{"formula": "indium phosphate (011)/tetragonal barium titanate (100) interface", "xc": "ML-r2SCAN+rVV10 with HSE06 band edges", "valence band offset ΔEv (positive if lower in BaTiO3) [eV]": -0.97}
{"formula": "potassium fluoride (100)/DyNiSb (110) interface", "xc": "ML-r2SCAN+rVV10 with HSE06 band edges", "remark": "4f levels left out", "valence band offset ΔEv (positive if lower in DyNiSb) [eV]": -6.81}
{"formula": "Sb2AsS2 (20-1)/trigonal silica (01-11) interface", "xc": "ML-r2SCAN+rVV10 with HSE06 band edges", "valence band offset ΔEv (positive if lower in SiO2) [eV]": 4.41}
{"formula": "F-43m AlAs(110) on R3m CsGeI3(11-20)", "xc": "ML-r2SCAN+rVV10 with HSE06 band edges", "valence band offset ΔEv (positive if lower in CsGeI3) [eV]": -0.28}
{"formula": "strontium chloride (111)/strontium hafnate (010) interface", "xc": "ML-r2SCAN+rVV10 with HSE06 band edges", "valence band offset ΔEv (positive if lower in SrHfO3) [eV]": -0.38}
{"formula": "xenon difluoride (101)/Ca3BN3 (110) interface", "xc": "ML-r2SCAN+rVV10 with HSE06 band edges", "valence band offset ΔEv (positive if lower in Ca3BN3) [eV]": -2.57}
{"formula": "orthorhombic strontium zirconate (101)/Rb2PtC2 (10-10) interface", "xc": "ML-r2SCAN+rVV10 with HSE06 band edges", "valence band offset ΔEv (positive if lower in Rb2PtC2) [eV]": -2.81}
{"formula": "NaInSe2 (10-14)/barium fluoride (110) interface", "xc": "ML-r2SCAN+rVV10 with HSE06 band edges", "valence band offset ΔEv (positive if lower in BaF2) [eV]": 4.30}
{"formula": "molybdenum diselenide (0001)/aluminum arsenide (110) interface", "xc": "ML-r2SCAN+rVV10 with HSE06 band edges", "valence band offset ΔEv (positive if lower in AlAs) [eV]": 0.39}
{"formula": "cubic cadmium sulfide (110)/CdZnTe2 (001) [zincblende (100)] interface", "xc": "ML-r2SCAN+rVV10 with HSE06 band edges", "valence band offset ΔEv (positive if lower in CdZnTe2) [eV]": -1.22}
{"formula": "Bi2GeTe4 (0001)/trigonal silica (10-10) interface", "xc": "ML-r2SCAN+rVV10 with HSE06 band edges", "valence band offset ΔEv (positive if lower in SiO2) [eV]": 3.77}
{"formula": "P63/mmc WSe2(0001) on Pnma Ca2SiO4(100)", "xc": "ML-r2SCAN+rVV10 with HSE06 band edges", "valence band offset ΔEv (positive if lower in Ca2SiO4) [eV]": 0.72}